At the ML-r²SCAN with HSE06 band edges level, SrSi on AlN(000-1) (remark: this method failed a lab check) shows an Ec − EF at the interface of 3.10 eV.
At the ML-r²SCAN with HSE06 band edges level, ErZn12 on Si(001), with segregated Er (remark: this method failed a lab check; 4f levels left out) shows an Ec − EF at the interface of 0.23 eV.
According to ML-r²SCAN with HSE06 band edges, Ag on AlN(0001) (remark: this method failed a lab check) has an Ec − EF at the interface of 2.10 eV.
At the ML-r²SCAN with HSE06 band edges level, the V3Pd/Ga2AsSb(110) metal-semiconductor junction (remark: this method failed a lab check) shows an Ec − EF at the interface of 0.10 eV.
At the ML-r²SCAN with HSE06 band edges level, the Pt3Ga/diamond(111) metal-semiconductor junction (remark: this method failed a lab check) shows an Ec − EF at the interface of 4.37 eV.
At the ML-r²SCAN with HSE06 band edges level, ZrOs on β-Ga2O3(100) (remark: this method failed a lab check) shows an Ec − EF at the interface of 0.10 eV.
At the ML-r²SCAN with HSE06 band edges level, the Mg/3C-SiC(001) metal-semiconductor junction (remark: this method failed a lab check) shows an Ec − EF at the interface of 0.35 eV.
According to ML-r²SCAN with HSE06 band edges, the Mg2Y/SiGe(110) metal-semiconductor junction (remark: this method failed a lab check) has an Ec − EF at the interface of 0.55 eV.